A fitted model's guesses for materials that may not exist:

ML-RPBE run on TiTaN in P4/nmm, No. 129, (001) facet finished: ΔE_O (RPBE) = 0.0 eV
ML-r²SCAN+rVV10 run on V2SiAs in P-6m2, No. 187 finished: formation enthalpy = -0.5 eV/atom
an ML model of the study of a defect (r²SCAN, against HSE06's band edges) run on Ag3SbS4 in Pmn21, interstitial H (remark: further charges may be stable) finished: ΔHf of the defect at EF = E_VBM + Eg/2 in its most favorable growth limit = 1.0 eV
ML-DFT-r2SCAN run on Ir5CuIn2Ga2 in P4/mbm, No. 127 finished: estimated VBM–CBM gap = 0.0 eV
ML-HSE06 with spin–orbit coupling run on junction between In0.125Ga0.875As0.125Sb0.875 and In0.875Ga0.125As0.875Sb0.125 (substrate: InP(001)) (remark: this method failed a lab check) finished: valence band lineup (In0.125Ga0.875As0.125Sb0.875 measured from In0.875Ga0.125As0.875Sb0.125) = 0.5 eV
ML-DD-RSH-CAM run on Cs2TeI6 in P21/c, Sr on Cs's site (remark: further charges may be stable) finished: (0/-) defect level above the top of the valence band = 2.2 eV
an ML model of a dielectric-dependent hybrid with spin–orbit coupling run on junction between LaGa0.25Sc0.75O3 and AgTaO3 (substrate: GdScO3(001)) (remark: this method failed a lab check) finished: conduction band lineup (AgTaO3 measured from LaGa0.25Sc0.75O3) = -2.6 eV
ML-r²SCAN+rVV10 with HSE06 band edges run on PtGe2(010) (Pnnm) on NaInS2(10-14) (R-3m) (remark: this method failed a lab check) finished: Schottky barrier Φn = 0.5 eV
ML-DFT-r2SCAN run on YAg6Zn6 in P4/mmm, No. 123 finished: shear modulus μ = 29 GPa
ML-r²SCAN with HSE06 band edges run on GaAs (gallium monoarsenide) in F-43m, No. 216, point defect Sn_{As} (remark: further charges may be stable) finished: (0/-) defect level above the top of the valence band = 0.2 eV
ML-DFT-r2SCAN run on Mg3Hg in R32, No. 155 finished: electron-phonon resistivity at 300 K = 14 μΩ·cm
ML-r²SCAN+rVV10 run on amorphous La2O3-HfO2 (38.9 mol% La2O3, balance HfO2) (remark: a learned potential made the glass) finished: volumetric mass density = 7.5 g/cm^3
ML-r²SCAN+rVV10 run on WC(10-10) (P-6m2)/KNdTe2(10-14) (R-3m) (remark: this method failed a lab check) finished: separation work = 1.0 J/m2
ML-DFT-r2SCAN run on Sr2NbBi4Pd15Au4 in P3m1 finished: bare plasma frequency ωpl = 2.9 eV
ML-r²SCAN+rVV10 run on IrTe2/1L-GaTe junction finished: ideal work of separation (unrelaxed) = 0.3 J/m2
ML-r²SCAN+rVV10 run on ZnTe(110) (F-43m)/KrF2(112) (I4/mmm) (remark: this method failed a lab check) finished: separation work = 1.6 J/m2